{"compound": "Rb3Cu8S6", "space_group": "C2/m", "method": "ML-r2SCAN", "plasma frequency [eV]": 1.45}
{"compound": "Ba4KF10", "space_group": "I4/m", "method": "ML-r2SCAN", "plasma frequency [eV]": 0.52}